Estimated by a model fitted to DFT

[surrogate r²SCAN+rVV10] cubic TiW(111) [bcc (111)] on a cubic AlP(111)B substrate (remark: this method failed a lab check: work of separation): W_sep = 3.6 J/m²
[surrogate r²SCAN+rVV10] cubic Cu(110) on a monoclinic ScTaO4(010) substrate (remark: this method failed a lab check: work of separation): W_sep = 1.03 J/m²
[surrogate r²SCAN+rVV10] hexagonal NbN(10-10) on a cubic K2Se(111) substrate (remark: this method failed a lab check: work of separation): W_sep = 0.48 J/m²
[surrogate r²SCAN+rVV10] Cu(001) on Ti2N(111) (remark: this method has passed no lab check, and failed one on pairs that react): W_sep = 2.85 J/m²
[surrogate r²SCAN+rVV10] hexagonal SrCuAs(10-10) on a cubic IrAs3(100) substrate: W_sep = 1.29 J/m²
[surrogate r²SCAN+rVV10] cubic Mg2Si(111) on a rhombohedral NiTiO3(0001) substrate: W_sep = 2.12 J/m²
[surrogate r²SCAN+rVV10] cubic V(110) on an orthorhombic Ba2ZnSb2(110) substrate (remark: this method failed a lab check: work of separation): W_sep = 1.28 J/m²
[surrogate r²SCAN+rVV10] I4/m Zr5Te4(100) on I4/mmm Pt2Si(101): W_sep = 1.31 J/m²
[surrogate r²SCAN+rVV10] tetragonal YVO4(100) on a rhombohedral Sb2TeSe2(0001) substrate: W_sep = 0.32 J/m²
[surrogate r²SCAN+rVV10] P63/m Nb3Te4(10-10) on Pn-3m Ag2O(100) (remark: this method failed a lab check: work of separation): W_sep = 2.25 J/m²
[surrogate r²SCAN+rVV10] rhombohedral RbYS2(0001) on a cubic MgO(100) substrate: W_sep = 0.15 J/m²
[surrogate r²SCAN+rVV10] Fm-3m MgSe(100) on Fm-3m NaI(100): W_sep = 0.25 J/m²
[surrogate r²SCAN+rVV10] orthorhombic CuSe2(010) on a cubic K2S(110) substrate (remark: this method failed a lab check: work of separation): W_sep = 0.61 J/m²
[surrogate r²SCAN+rVV10] trigonal SnSe2(0001) on a rhombohedral RbErS2(0001) substrate: W_sep = 0.38 J/m²
[surrogate r²SCAN+rVV10] cubic Au(111) on a cubic LaMg3(110) substrate: W_sep = 2.76 J/m²
[surrogate r²SCAN+rVV10] cubic VH2(111) on a cubic LaB6(111) substrate: W_sep = 2.46 J/m²
[surrogate r²SCAN+rVV10] P63/mmc Nb2AlC(10-10) on R-3m MgCN2(01-12) (remark: this method failed a lab check: work of separation): W_sep = 0.61 J/m²
[surrogate r²SCAN+rVV10] monoclinic Ni3Sn4(001) on a tetragonal Pt2Si(101) substrate: W_sep = 2.3 J/m²
[surrogate r²SCAN+rVV10] orthorhombic Rh2O3(100) on a tetragonal SrMoO4(001) substrate: W_sep = 1.94 J/m²
[surrogate r²SCAN+rVV10] hexagonal Hf(0001) on a cubic PdSb2(111) substrate: W_sep = 3.18 J/m²
[surrogate r²SCAN+rVV10] tetragonal NbAs(001) on a tetragonal Ca4Sb2O(001) substrate (remark: this method failed a lab check: work of separation): W_sep = 2.03 J/m²
[surrogate r²SCAN+rVV10] tetragonal Zr5Te4(110) on a monoclinic CuAl(10-1) substrate: W_sep = 1.27 J/m²
[surrogate r²SCAN+rVV10] orthorhombic CuSe2(101) on a cubic Rb2Te(110) substrate (remark: this method failed a lab check: work of separation): W_sep = 0.5 J/m²
[surrogate r²SCAN+rVV10] tetragonal TiSb2(110) on a tetragonal KAgO(101) substrate (remark: this method failed a lab check: work of separation): W_sep = 0.93 J/m²
[surrogate r²SCAN+rVV10] orthorhombic ZrTe5(010) on a hexagonal LaBr3(10-10) substrate (remark: this method failed a lab check: work of separation): W_sep = 0.21 J/m²
[surrogate r²SCAN+rVV10] monoclinic Ni5Ge3(110) on a cubic Pd(110) substrate: W_sep = 4.15 J/m²
[surrogate r²SCAN+rVV10] orthorhombic ScGe(010) on a hexagonal Be(10-11) substrate: W_sep = 2.25 J/m²
[surrogate r²SCAN+rVV10] cubic Nb3Sn(100) on a tetragonal AgYTe2(001) substrate (remark: this method failed a lab check: work of separation): W_sep = 1.76 J/m²
[surrogate r²SCAN+rVV10] I222 Ag2BaSnSe4(001) on C2/c GdNbO4(010): W_sep = 0.51 J/m²
[surrogate r²SCAN+rVV10] cubic Fe(110) on a cubic CdSe(111)A substrate (remark: this method failed a lab check: work of separation): W_sep = 1.67 J/m²
[surrogate r²SCAN+rVV10] cubic Co2FeAl(111) on an orthorhombic TiGe2(010) substrate: W_sep = 3.52 J/m²
[surrogate r²SCAN+rVV10] orthorhombic Nb5B6(010) on a rhombohedral Bi2Te3(0001) substrate (remark: this method failed a lab check: work of separation): W_sep = 2.35 J/m²